Machine-learning estimates, not calculations

Compound	Functional	Ideal work of separation [J/m²]
film of cubic Mo(100) on tetragonal CoGa$_{3}$(001)	ML-estimated r2SCAN+rVV10	4.35